Neural-network predictions.

## a-SiO2/a-HfO2 heterostructure with a ternary oxide interlayer of 75 cation% Ag and 25 cation% Ga
ML-r²SCAN results
remark: a learned potential made the glass; this method failed a lab check; the HfO2 is largely crystalline
threshold voltage shift: -0.80 V

## YGaO3/NaxAg1−xSbO3 (x = 0.5) heterojunction, pseudomorphic on KTaO3(001)
an ML model of a dielectric-dependent hybrid+SOC results
remark: this method failed a lab check
conduction band offset ΔEc (positive if lower in YGaO3): -3.5 eV

## CdZnBi [P4/nmm], (001)-oriented surface
ML-r2SCAN+rVV10 results
surface energy γ: 0.4 J/m²

## In2GaI5 [C2/c]
ML-r2SCAN and r2SCAN+rVV10 results
electronic part of the relative permittivity (εel): 5.8

## Hf2N2Po [P6_3/mmc]
ML-r2SCAN, quasi-harmonic to first order results
mean linear thermal expansion coefficient at 300 K from r2SCAN: 9 ppm/°C

## NaSbO3/LaAlxIn1−xO3 (x = 0.25) heterojunction, pseudomorphic on SrTiO3(001)
an ML model of a dielectric-dependent hybrid+SOC results
remark: this method failed a lab check
conduction band offset ΔEc (positive if lower in NaSbO3): 3.1 eV

## Gd2ZrO5 [P2_1/c]
ML-r²SCAN results
effective mass of holes: 4 m_e

## BiGaxSc1−xO3 (x = 0.75)/KTaO3 heterojunction, pseudomorphic on BaTi0.5Ge0.5O3(001)
an ML model of a dielectric-dependent hybrid+SOC results
remark: this method failed a lab check
conduction band offset ΔEc (positive if lower in BiGa0.75Sc0.25O3): -0.4 eV